# A fitted model's guesses (not first-principles results)

According to ML-DD-RSH-CAM, Mg on Y's site in YSc3O6 [P21/m] (remark: further charges may be stable) has a (0/−) charge transition level above the VBM of 1.54 eV.
At the ML-r²SCAN level, monoclinic Au3Ca2Sr [P21/c] shows a heat of formation of -0.80 eV/atom.